Properties predicted by machine learning for possibly hypothetical materials (not calculations)

Sb-doped Ag at 750 K by ML-r2SCAN → GB segregation free energy -0.2 eV
S-doped Ta at 550 K by ML-r2SCAN → GB segregation free energy -2.3 eV
Pt in Au at 650 K by ML-r2SCAN → GB segregation free energy -0.1 eV
N-doped Al at 450 K by ML-r2SCAN → GB segregation free energy -0.4 eV